Machine-learning estimates, not calculations

sapphire (alumina), Hf-Be pair ($\mathrm{Hf_{Al}}$–$\mathrm{Be_{Al}}$) | estimated DFT-HSE06 | binding energy (Fermi energy at the valence band edge, energy released on pairing) -0.32 eV
beta-gallium oxide (space group No. 12), Ga-P pair ($\mathrm{Ga_{i}}$–$\mathrm{P_{O}}$) | ML-DFT-HSE06 (remark: shallow levels aren't counted) | (+8/+6) thermodynamic transition level above the valence band edge 0.78 eV
monoclinic hafnium oxide (space group No. 14), Be-W pair ($\mathrm{Be_{i}}$–$\mathrm{W_{Hf}}$) | surrogate DFT-HSE06 | binding energy ($\mathrm{W_{Hf}}^{0}$ + $\mathrm{Be_{i}}^{+2}$ -> ($\mathrm{W_{Hf}}$-$\mathrm{Be_{i}}$)$^{+2}$, energy released on pairing) 0.29 eV
wurtzite ZnO (space group P63mc), B on Zn's site next to In on Zn's site | ML-DFT-HSE06 | binding energy ($\mathrm{B_{Zn}}^{+1}$ + $\mathrm{In_{Zn}}^{+1}$ -> ($\mathrm{B_{Zn}}$-$\mathrm{In_{Zn}}$)$^{+2}$, energy released on pairing) -0.36 eV
ordered Hf$_{0.5}$Zr$_{0.5}$O$_2$ (space group No. 7), interstitial Cr ($\mathrm{Cr_{i}}$) diffusion, ordered ferroelectric, 2+ charge state | ML-predicted DFT-r2SCAN | migration barrier 2.53 eV
hexagonal La2O3 (space group P-3m1), P on O's site next to interstitial Mn | ML-DFT-HSE06 | binding energy (Fermi energy at mid-gap, energy released on pairing) 1.24 eV
CuAu-type In$_{0.5}$Ga$_{0.5}$As, In-Cu pair ($\mathrm{In_{Ga}}$–$\mathrm{Cu_{Ga}}$), ordered alloy structure | ML-DFT-HSE06 | binding energy (Fermi energy at the valence band edge, energy released on pairing) 0.08 eV
zinc-blende Si$_{0.5}$Ge$_{0.5}$, Cr-B pair ($\mathrm{Cr_{i}}$–$\mathrm{B_{Ge}}$), ordered alloy structure | estimated DFT-HSE06 | binding energy (neutral defects, energy released on pairing) 1.34 eV
SiC (space group P63mc), I migration by the interstitial mechanism, 4H, charge -1 | ML-DFT-HSE06 | migration barrier 1.37 eV
IGZO (space group No. 10), Li-Be pair ($\mathrm{Li_{Zn}}$–$\mathrm{Be_{Ga}}$), ordered alloy structure | ML-DFT-HSE06 | binding energy ($\mathrm{Be_{Ga}}^{0}$ + $\mathrm{Li_{Zn}}^{0}$ -> ($\mathrm{Be_{Ga}}$-$\mathrm{Li_{Zn}}$)$^{0}$, energy released on pairing) 0.42 eV
monoclinic zirconia, Fe-S pair ($\mathrm{Fe_{i}}$–$\mathrm{S_{O}}$) | ML-DFT-HSE06 | binding energy ($\mathrm{S_{O}}^{+4}$ + $\mathrm{Fe_{i}}^{+2}$ -> ($\mathrm{S_{O}}$-$\mathrm{Fe_{i}}$)$^{+6}$, energy released on pairing) -0.77 eV
cubic diamond (carbon), Ni-As pair ($\mathrm{Ni_{i}}$–$\mathrm{As_{C}}$) | ML-estimated DFT-HSE06 (remark: shallow levels aren't counted) | (+1/0) thermodynamic transition level above the valence band edge 2.64 eV
cuprous oxide (space group No. 224), interstitial P ($\mathrm{P_{i}}$) diffusion, cuprite, 1- charge state | surrogate DFT-r2SCAN | migration barrier 0.8 eV
ZnTe (space group F-43m), Ga on Zn's site next to Zr on Zn's site | ML-predicted DFT-HSE06 | binding energy (Fermi energy at the conduction band edge, energy released on pairing) 0.26 eV
2H-MoS2 (space group P63/mmc), B on Mo's site next to Be on Mo's site | ML-DFT-HSE06 | binding energy ($\mathrm{B_{Mo}}^{0}$ + $\mathrm{Be_{Mo}}^{0}$ -> ($\mathrm{B_{Mo}}$-$\mathrm{Be_{Mo}}$)$^{0}$, energy released on pairing) 0.99 eV
GeO2 (space group P3121), Ag migration by the interstitial mechanism, α-quartz, charge +2 | ML-predicted DFT-HSE06 | migration barrier 0.27 eV
2H-WS2 (space group P63/mmc), Ca on W's site next to interstitial Cu | ML-estimated DFT-HSE06 (remark: shallow levels aren't counted) | (0/−1) thermodynamic transition level above the valence band edge 0.21 eV
rock-salt magnesium oxide, Re-Al pair ($\mathrm{Re_{Mg}}$–$\mathrm{Al_{Mg}}$) | ML-predicted DFT-HSE06 | binding energy (Fermi energy at the valence band edge, energy released on pairing) -1.03 eV
wurtzite gallium nitride (space group No. 186), Ga-F pair ($\mathrm{Ga_{i}}$–$\mathrm{F_{N}}$) | ML-estimated DFT-HSE06 | binding energy ($\mathrm{F_{N}}^{+2}$ + $\mathrm{Ga_{i}}^{+3}$ -> ($\mathrm{F_{N}}$-$\mathrm{Ga_{i}}$)$^{+5}$, energy released on pairing) -2.47 eV
cubic scandium oxide, Mg-C pair ($\mathrm{Mg_{Sc}}$–$\mathrm{C_{Sc}}$) | surrogate DFT-HSE06 | binding energy (Fermi energy at the conduction band edge, energy released on pairing) -0.62 eV
alpha-quartz silica (space group No. 154), Si-Se pair ($\mathrm{Si_{i}}$–$\mathrm{Se_{O}}$) | ML-predicted DFT-HSE06 (remark: shallow levels aren't counted) | (0/−1) thermodynamic transition level above the valence band edge 6.25 eV
cubic gallium arsenide, F-F pair ($\mathrm{F_{i}}$–$\mathrm{F_{i}}$) | surrogate DFT-HSE06 | binding energy ($\mathrm{F_{i}}^{-1}$ + $\mathrm{F_{i}}^{+1}$ -> ($\mathrm{F_{i}}$-$\mathrm{F_{i}}$)$^{0}$, energy released on pairing) 1.01 eV
zinc-blende boron arsenide, B-Ni pair ($\mathrm{B_{i}}$–$\mathrm{Ni_{B}}$) | surrogate DFT-HSE06 | binding energy (neutral defects, energy released on pairing) 1.6 eV
zinc-blende InP (space group F-43m), Li on In's site next to interstitial K | ML-predicted DFT-HSE06 | binding energy (Fermi energy at mid-gap, energy released on pairing) 0.95 eV
alpha-SnO (space group P4/nmm), Ga on Sn's site next to Mg on Sn's site | ML-predicted DFT-HSE06 | binding energy ($\mathrm{Ga_{Sn}}^{-1}$ + $\mathrm{Mg_{Sn}}^{0}$ -> ($\mathrm{Ga_{Sn}}$-$\mathrm{Mg_{Sn}}$)$^{-1}$, energy released on pairing) 0.19 eV
wurtzite aluminum nitride (space group No. 186), Zr-Sn pair ($\mathrm{Zr_{Al}}$–$\mathrm{Sn_{Al}}$) | ML-DFT-HSE06 (remark: shallow levels aren't counted) | (0/−1) thermodynamic transition level above the valence band edge 4.63 eV
YAG (space group No. 230), interstitial Sn ($\mathrm{Sn_{i}}$) diffusion, garnet, 2+ charge state | ML-estimated DFT-r2SCAN | migration barrier 1.17 eV
diamond-cubic Ge (space group Fd-3m), Ga on Ge's site next to interstitial Fe | estimated DFT-HSE06 (remark: shallow levels aren't counted) | (+1/0) thermodynamic transition level above the valence band edge 0.06 eV
anatase titanium dioxide (space group No. 141), P-Hf pair ($\mathrm{P_{O}}$–$\mathrm{Hf_{Ti}}$) | ML-predicted DFT-HSE06 | binding energy (neutral defects, energy released on pairing) -0.15 eV
gold (space group No. 225), diffusion of the $\mathrm{Ag_{Au}}$-$\mathrm{Vac_{Au}}$ complex, fcc | ML-predicted DFT-r2SCAN | migration barrier 0.78 eV
YOF (space group R-3m), Fe migration by the interstitial mechanism, rhombohedral, charge +2 | estimated DFT-r2SCAN | migration barrier 2.27 eV
WSe2 (space group P63/mmc), Ge migration by the interstitial mechanism, bulk 2H, charge 0 | surrogate DFT-HSE06 | migration barrier 0.9 eV